Estimated by a model fitted to DFT

Within estimated HSE06, the +1 state of the interstitial Co atom in TiO2 (rutile) is found to have a rate-limiting migration barrier of 0.88 eV.

Within ML-predicted HSE06, the first-neighbour pair formed by an interstitial O atom and Ca at a site normally held by In in crystalline InGaZnO4, with Ga and Zn ordered in rows is found to have an energy released by the reaction Ca_In(+1) + O_i(+1) → Ca_In–O_i(+2) of 0.95 eV.